Approximate values from a learned model for known or invented materials.

Calculations on strontium diffusing interstitially in SrAl2O(BO3)2 (R-3c) (ion charge: 2, path: the easiest) with ML-HSE06 on a learned potential's paths yield a migration energy barrier of 1.21 eV.
With ML-r2SCAN on a learned potential's paths, we obtain for rhodium diffusion via vacancies in Rh-Pd-Bi compound Rh2Pd3Bi4 (P-3m1) (path: the easiest) a migration energy barrier of 1.46 eV.